Predictions of a model fitted to DFT (not first-principles results).

We ran ML-r2SCAN+rVV10 with HSE06 band edges on the orthorhombic MoO$_3$(100)/InSe(0001) (P$\bar{6}$m2) heterojunction and found that its valence-band offset (film minus the substrate) is -2.82 eV. We ran ML-r2SCAN+rVV10 with HSE06 band edges on the cubic KCl(110)/tetragonal SnO$_2$(101) heterojunction, lattice match 3 and found that its valence-band offset (film minus the substrate) is -0.49 eV. We ran ML-r2SCAN+rVV10 with HSE06 band edges on the rhombohedral MoS$_2$(0001)/cubic Li$_2$AgSb(110) heterojunction, lattice match 3 and found that its valence-band offset (film minus the substrate) is -1.38 eV. When the orthorhombic PbZrO$_3$(001)/hexagonal WS$_2$(0001) heterojunction is calculated with ML-r2SCAN+rVV10 with HSE06 band edges, the valence-band offset (film minus the substrate) is -0.31 eV. When the hexagonal SrAs(10$\bar{1}$0)/trigonal SiO$_2$(10$\bar{1}$1) heterojunction, lattice match 3 is calculated with ML-r2SCAN+rVV10 with HSE06 band edges, the valence-band offset (film minus the substrate) is 4.78 eV. When the cubic KCl(100)/tetragonal RbN$_3$(112) heterojunction, lattice match 2 is calculated with ML-r2SCAN+rVV10 with HSE06 band edges, the valence-band offset (film minus the substrate) is -1.53 eV. When the orthorhombic Ba$_3$P$_4$(010)/orthorhombic Sb$_2$S$_3$(101) heterojunction is calculated with ML-r2SCAN+rVV10 with HSE06 band edges, the valence-band offset (film minus the substrate) is 0.98 eV. We ran ML-r2SCAN+rVV10 with HSE06 band edges on Pnma TaVO5(010) on Ibam Na3AgO2(001) and found that its valence-band offset (film minus the substrate) is -2.83 eV.